Estimates, from a fitted model

For each compound: ML-estimated volume per atom [Å³]; ML-estimated linear thermal expansion coefficient [10⁻⁶ K⁻¹]
Ta4Se9Cl8: 24.1, 19.8
CaYb6Si7O24: 12.35, 5.3
CaB2Ge2: 15.21, 10.7
Rb2CuHF5: 15.43, 23.9
LiLuMo3Se8: 21.1, 11.8
CaSiPbO4: 14.28, 10.6
RbBaHg2: 38.1, 33.1
BaCo0.05Be0.95PO4F: 12.63, 12.5
Hf2Cu3F14: 13.39, 13.9
Te3Cd5S2 (space group F-43m): 29.7, 4.9
Rb2TlMoBr6: 34.6, 29.2
K3RbO2: 22.4, 29.1
Na3HoB2O6: 11.89, 13.8
As7Te8I35 (space group P2_1/c, No. 14): 40.5, 30.8
Cs2Hg3N24: 17.15, 29.4
Co0.98Ni0.02Al2O4: 9.53, 8.2